# Surrogate-model predictions for known or invented materials

Task: estimate the ML-r²SCAN result for Al₄Co₅Ga in P4/mmm, No. 123.
Answer: bulk modulus B 177 GPa

Q: What does ML-GGA-PBEsol give for MnAl₃Ge in Cm, No. 8?
A: The bulk modulus B is 115 GPa.

Q: What does ML-r2SCAN+rVV10 give for Tl₂Ni₂H₅NO₆F₈ in P1, No. 1?
A: The bulk modulus B is 47.7 GPa.

Task: estimate the ML-r2SCAN+rVV10 result for BaSn₂S₃ in Pmc2₁, No. 26.
Answer: bulk modulus B 35.4 GPa

Q: What does ML-r²SCAN give for La₂TiIr₄Ge₃ in P4̄m2, No. 115?
A: The bulk modulus B is 161 GPa.

Q: What does ML-GGA-PBEsol give for GdTi₆V₃B₂₄ in Immm, No. 71?
A: The bulk modulus B is 264 GPa.

Task: estimate the ML-r²SCAN result for RbTi2O2N in Pmma.
Answer: bulk modulus B 109 GPa

Q: What does ML-r²SCAN give for FeMo₃₁ in Fm3̄m, No. 225?
A: The bulk modulus B is 269 GPa.

Task: estimate the ML-r²SCAN result for Ca₂Ni in Fm3̄m, No. 225.
Answer: bulk modulus B 32.4 GPa

Q: What does ML-r²SCAN give for Nd₂Ta₃Ge₄ in Pnma, No. 62?
A: The bulk modulus B is 135 GPa.

Q: What does ML-r²SCAN give for Li₈PbBi₂ZnN₁₂ in P2, No. 3?
A: The bulk modulus B is 73 GPa.

Task: estimate the ML-r²SCAN result for Ba8Sr2Ca in C2/m.
Answer: bulk modulus B 9.2 GPa

Q: What does ML-r²SCAN give for HfNbP in Pm-3m?
A: The bulk modulus B is 182 GPa.

Q: What does ML-r²SCAN give for Sr₃ZnC in Pm3̄m, No. 221?
A: The bulk modulus B is 31.6 GPa.

Task: estimate the ML-r2SCAN+rVV10 result for NdAsO₃ in P2₁/m, No. 11.
Answer: bulk modulus B 121 GPa

Task: estimate the ML-r2SCAN+rVV10 result for Sc₇Ta₂N₁₁ in P4/mmm, No. 123.
Answer: bulk modulus B 206 GPa

Q: What does ML-r2SCAN+U give for RbCoCrF₆ in C2/m, No. 12?
A: The bulk modulus B is 53 GPa.

Q: What does ML-r²SCAN give for La₆InGa₅Cu₆ in R3m, No. 160?
A: The bulk modulus B is 67 GPa.

Q: What does ML-r²SCAN give for ZrMnCo₄Ga₂ in R3̄m, No. 166?
A: The bulk modulus B is 165 GPa.

Task: estimate the ML-r²SCAN result for LaNb₄Zn₆Au₃ in I2₁2₁2₁, No. 24.
Answer: bulk modulus B 134 GPa

Q: What does ML-r²SCAN give for TaRhB in Pnma?
A: The bulk modulus B is 292 GPa.

Q: What does ML-r2SCAN+U give for BaPdRuO₆ in P312, No. 149?
A: The bulk modulus B is 93 GPa.

Task: estimate the ML-r2SCAN+rVV10 result for Al₂C₃N₆ in P6₃/mcm, No. 193.
Answer: bulk modulus B 119 GPa

Q: What does ML-r²SCAN give for SrIrSb in C2/m, No. 12?
A: The bulk modulus B is 60 GPa.